| formula | space group | method | remark | maximum zone-center phonon frequency (no LO-TO splitting) [1/cm] |
|---|---|---|---|---|
| BaPbDy4O8 | Pmc21 | ML-PBE0 | without LO-TO splitting | 636 |
| CaAc2O4 | Fd-3m | ML-DFT-r2SCAN | without LO-TO splitting | 493 |
| Ba3Ta2MnO9 | C2221 | ML-DFT-r2SCAN | without LO-TO splitting | 829 |
| palladium disulfide | Pa-3 | ML-DFT-r2SCAN | without LO-TO splitting | 472 |
| Zn4SO3 | P3m1 | ML-PBEsol+U | without LO-TO splitting | 528 |
| ScTeSe4 | P-6m2 | ML-DFT-r2SCAN | without LO-TO splitting | 267 |
| CuMnZrSe4 | Imma | ML-DFT-r2SCAN | without LO-TO splitting | 262 |
| Ti2Si2SeS | Pmma | ML-DFT-r2SCAN | without LO-TO splitting | 430 |